Surrogate-model predictions:

ML-r2SCAN and HSE06 run on Na3SeF (space group #221) finished: static dielectric constant = 9.5